Estimates for ideal, clean interfaces

formula & functional & remark & result \\
\hline
film of CdSe(10-10) [P6_3mc] on CuI(111)B [F-43m] & ML-estimated r2SCAN+rVV10 & - & work of separation per unit area 0.35 J/m² \\
Ta(110) on TiSi-ended Ti5Si3(0001) (Mn5Si3 structure) & ML-estimated r2SCAN+rVV10 & this method has passed no lab check, and failed one on pairs that react & interface separation energy 4.24 J/m² \\
film of TiO(201) [C2/m] on CuAl(11-2) [C2/m] & ML-estimated r2SCAN+rVV10 & - & work of separation per unit area 2.23 J/m² \\
film of YH2(111) [Fm-3m] on Cd(10-11) [P6_3/mmc] & ML-estimated r2SCAN+rVV10 & - & work of separation per unit area 1.37 J/m² \\
Ca(001) bonded to TiC(001) & ML-estimated r2SCAN+rVV10 & this method has passed no lab check, and failed one on pairs that react & interface separation energy 1.58 J/m² \\
Fm-3m Rh2P(110) on P-3m1 La2O3(01-11) & ML-estimated r2SCAN+rVV10 & this method failed a lab check: work of separation & work of separation per unit area 1.02 J/m² \\
film of TiSe(10-10) [P6_3/mmc] on RbAu(110) [Pm-3m] & ML-estimated r2SCAN+rVV10 & this method failed a lab check: work of separation & work of separation per unit area 0.66 J/m² \\
film of Ti2AlC(0001) [P6_3/mmc] on LaPd3(111) [Pm-3m] & ML-estimated r2SCAN+rVV10 & - & work of separation per unit area 3.82 J/m² \\
Fm-3m Ag(100) on I-42m Cu2HgSiTe4(001) & ML-estimated r2SCAN+rVV10 & this method failed a lab check: work of separation & work of separation per unit area 0.97 J/m² \\
film of Ir(111) [Fm-3m] on Ta(100) [Im-3m] & ML-estimated r2SCAN+rVV10 & - & work of separation per unit area 5.82 J/m² \\
film of Pt5Se4(001) [P2_1/c] on Ni(111) [Fm-3m] & ML-estimated r2SCAN+rVV10 & - & work of separation per unit area 2.39 J/m² \\
film of ScRh3(100) [Pm-3m] on NiSb2(010) [Pnnm] & ML-estimated r2SCAN+rVV10 & - & work of separation per unit area 2.96 J/m² \\
Cmc21 ZrGeTe4(010) on Fm-3m CeO2(110) & ML-estimated r2SCAN+rVV10 & - & work of separation per unit area 0.33 J/m² \\
film of Nb3S4(10-10) [P6_3/m] on Y2BiO2(101) [I4/mmm] & ML-estimated r2SCAN+rVV10 & - & work of separation per unit area 1.35 J/m² \\
Be(0001) bonded to V-terminated V2AlC(0001) & ML-estimated r2SCAN+rVV10 & this method has passed no lab check, and failed one on pairs that react & interface separation energy 4.66 J/m² \\
film of C(0001) [P6_3/mmc] on Te2SO7(010) [Pmn2_1] & ML-estimated r2SCAN+rVV10 & this method failed a lab check: work of separation & work of separation per unit area 0.13 J/m² \\
film of TaN(10-11) [P-62m] on TaAs(103) [I4_1md] & ML-estimated r2SCAN+rVV10 & - & work of separation per unit area 2.07 J/m² \\
Pm-3m LuMg(100) on I4/m Ti4O5(101) & ML-estimated r2SCAN+rVV10 & - & work of separation per unit area 2.94 J/m² \\
film of SrTiO3(100) [Pm-3m] on KNbO3(100) [Amm2] & ML-estimated r2SCAN+rVV10 & - & work of separation per unit area 1.08 J/m² \\
film of Gd3GaO6(110) [Cmc2_1] on LaAlO3(01-12) [R-3c] & ML-estimated r2SCAN+rVV10 & - & work of separation per unit area 1.79 J/m² \\
film of Pb(111) [Fm-3m] on TiO2(100) [P4_2/mnm] & ML-estimated r2SCAN+rVV10 & this method failed a lab check: work of separation & work of separation per unit area 0.5 J/m² \\
film of YSe(100) [Fm-3m] on SrPd2(111) [Fd-3m] & ML-estimated r2SCAN+rVV10 & - & work of separation per unit area 1.2 J/m² \\
film of Cr3C2(001) [Pnma] on CoGe2(111) [Cmce] & ML-estimated r2SCAN+rVV10 & - & work of separation per unit area 3.69 J/m² \\
Im-3m W(110) on Cmcm BaPdS2(010) & ML-estimated r2SCAN+rVV10 & this method failed a lab check: work of separation & work of separation per unit area 2.15 J/m² \\